Li3Mn10Te6Se8 (I4mm), Li and Te on each other's sites, charge: 0; ML-DFT (r2SCAN); energy to exchange two nearby atoms 1.47 eV
CaHfSi3N6 (P1, No. 1); ML-DFT (r2SCAN); static permittivity 13.8
Al0.9375Ga0.0625As0.6875P0.3125/Al0.5625Ga0.4375As on Zn0.625Cd0.375S0.125Se0.875(110); ML-HSE06 + SOC (remark: this method failed a lab check); electron barrier from the first layer into the second 0.20 eV
BaRh2Se4 (P21/m), (10-2) surface; ML-DFT (r2SCAN); surface energy 0.59 J/m²
amorphous Si0.6Al0.26Y0.14O1.309N0.327; ML-DFT (r2SCAN) (remark: a learned potential made the glass); static dielectric constant 7.8
HfZnAsN (Pmmn, No. 59); ML-HSEsol (remark: without LO-TO splitting); top optical phonon 700 cm⁻¹
Tl3CdZn2F9 (P-3m1, No. 164); ML-r2SCAN+U; mean electron mass 0.61 electron masses
Zn0.4375Cd0.5625Se/InAs on Hg0.0625Cd0.9375S(001); ML-HSE06 + SOC (remark: this method failed a lab check); electron barrier from the first layer into the second -0.39 eV
Ca2YAg2Si2 (R-3m, No. 166); ML-rev-vdW-DF2; estimated band gap 0.00 eV
Mn3Ir6Sn2Sb (P-3m1, No. 164), (11-20) facet; an ML model of the study of adsorption in HSE06 (starting from r2SCAN+rVV10's structures); adsorption energy of CO by HSE06 -2.07 eV
NaAlSi (P63mc, No. 186), (10-10) facet; ML-r2SCAN+rVV10; surface energy 0.79 J/m²
BaTa2O6 (P4/mmm), (112) surface; ML-r2SCAN+rVV10; ionization potential 6.60 eV
film of PrScO3 (100) (Pnma) on Pr2O2Se (0001) (P-3m1); ML-r2SCAN+rVV10 (remark: this method failed a lab check); work of separation 1.73 J/m²
AlGaAs2 (110) contacted by WRh3; ML-DFT (r2SCAN); interface energy 0.67 J/m²
Y3Np2In3N10 (R-3), In and Np on each other's sites, charge: 0; ML-DFT (r2SCAN); energy to exchange two nearby atoms 1.78 eV
BaSiAsP (I212121, No. 24), (110) facet; ML-r2SCAN+rVV10; ionization potential 3.83 eV
NaB(AsO4)F (C2/m, No. 12), 300 K; ML-DFT (r2SCAN); isotopically pure lattice thermal conductivity 3.13 W/(m K)
Ca2GaAlSe5 (Cmc21, No. 36), Ga_{Al} defect, Δμ at the growth limit of lowest defect ΔHf; ML-r2SCAN+rVV10 with HSE06 band edges (remark: further charges may be stable); formation energy with Fermi level in mid gap 0.13 eV
Mg0.0625Cd0.9375S/Zn0.125Mg0.875S0.75Te0.25 heterojunction, coherently strained to (001)-oriented InP; ML-HSE06 + SOC (remark: this method failed a lab check); electron barrier from the first layer into the second 1.22 eV
Ge (001) contacted by ScNi; ML-DFT (r2SCAN); interface energy -0.51 J/m²
GaP0.4375Sb0.5625/Al0.9375In0.0625As heterojunction, coherently strained to (001)-oriented GaAs; ML-HSE06 + SOC (remark: this method failed a lab check); hole barrier from the first layer into the second 0.99 eV
P4/nmm ZrSiSe(001) on P63/mmc Sc2O2S(0001); ML-r2SCAN+rVV10 with HSE06 band edges (remark: this method failed a lab check); electron barrier 1.90 eV
La4Au2O (I4/mmm, No. 139); ML-DFT (r2SCAN); resistivity at 300 K 104 μΩ cm
PbSi9O20 (I-4), (100) surface; ML-r2SCAN+rVV10; ionization potential 7.31 eV